ML estimates for known or invented materials (not first-principles results)

| crystal | space group | theory | estimated minimum direct band gap [eV] |
|---|---|---|---|
| Mn5Si4O18 | P-421m | ML-HSE06 | 2.39 |
| HfCaCo2Sb2 | P-4m2 | ML-r²SCAN | 0.67 |